Rough figures, taken from calculations and perturbed at random.

The table lists the approximate hybrid DFT (HSE06) migration barrier for 3D diffusion for interstitial Ti diffusion in Sc2O3 (Ia-3, no. 206, bixbyite, doubly positive, unpaired electrons: 2) as 1.98 eV.
Our approximate HSE06 + spin-orbit coupling estimate of the conduction-band edge of Zn0.1875Mg0.8125Te above that of CdS0.3125Te0.6875 for CdS0.3125Te0.6875/Zn0.1875Mg0.8125Te on Zn0.1875Mg0.8125Te(001) is 1.30 eV.
The approximate hybrid DFT (HSE06) result for the binding energy of the complex (positive if bound) for neutral pair from neutral constituents of the As-S pair (As(Si)–S(O)) in α-quartz SiO2 is about 1.33 eV.
In this work, the metastable (2+/+) defect level below the bottom of the conduction band for the N-Ti pair (N(O)–Ti(Hf)) in ordered Hf0.5Zr0.5O2 (Pc, no. 7, chemically ordered alloy) at the approximate hybrid DFT (HSE06) level is 3.4 eV.
When the Hf–vacancy pair moving on the Ti sublattice in TiO2 (I41/amd, no. 141, anatase, net charge -4) (remark: The r2SCAN search in 216 sites also met a path whose top is at only about 2.3 eV) is treated with approximate DFT (r2SCAN), the upper bound to the energy barrier for migration in three dimensions is about 2.82 eV.
If you need the upper bound to the energy barrier for migration in three dimensions for the F–vacancy pair moving on the O sublattice in Ga2O3 (C2/m, no. 12, β-phase, singly positive), approximate DFT (r2SCAN) gives about 3.9 eV.
Approximate HSE06 + spin-orbit coupling predicts the segregation energy relative to the bulk for substitutional In on Si site 2 (3 Co and 4 Si neighbors) in layer 1 of the a-Co0.50Si0.50/Si interface (sample 1) to be -1.0 eV.
Estimated valence-band edge of ZrNI above that of GeSe for the GeSe/ZrNI vdW heterojunction (remark: this method failed a lab check: barrier for holes) (approximate r2SCAN+rVV10 with HSE06 band edges): about -0.13 eV.
The segregation energy at the most favorable site obtained with approximate DFT (r2SCAN) for Al in Ir at 550 K is about -0.71 eV.
As for Bi in place of Ge or Si at the interface of Ge on Si(001) (1.69×10¹⁴ per cm²), the energy of segregation from the silicon interior to the interface with approximate hybrid DFT (HSE06) comes out at -0.07 eV.
In approximate HSE06 (VASP, unrelaxed, k points: 2), the segregation energy relative to the bulk associated with the Ga-on-Ge defect in atomic layer 4 (site 3, next to 1 Ge and 3 Si atoms) of the Si0.5Ge0.5/amorphous Ti0.50(Si,Ge)0.50 junction, sample 4 is about -0.65 eV.
The value we adopt for the approximate hybrid DFT (HSE06) binding energy of the complex (positive if bound) for neutral pair from neutral constituents of a vacancy of S next to interstitial H in 2H-MoS2 (P63/mmc) is about 1.4 eV.
Q: What is the approximate hybrid DFT (HSE06) migration barrier in the (0 0 1) plane for O migration by the interstitial mechanism in AlN (P63mc, wurtzite, charge -2)? A: about 1.1 eV.
For the binding energy of the complex (positive if bound) for neutral pair from neutral constituents for the C-Ga pair (C(Al)–Ga(Al)) in α-Al2O3 (R-3c, no. 167), the approximate hybrid DFT (HSE06) value is -0.2 eV.
